ML-r²SCAN+SOC gives monoclinic Br$_4$I$_2$O$_6$Pb$_3$ (C2/c) a conduction spin splitting coefficient α of 0.0000 eV Å. ML-r²SCAN+SOC predicts that Tl2U2O7 (C2/m) has a conduction spin splitting coefficient α of 0.0000 eV Å. ML-r²SCAN+SOC predicts that trigonal F$_6$GaInSr (P312) has a conduction spin splitting coefficient α of 0.0801 eV Å. ML-r²SCAN+SOC gives tetragonal Ag$_8$Cs$_8$I$_6$SrTe$_4$ (P-4) a conduction spin splitting coefficient α of 0.0968 eV Å.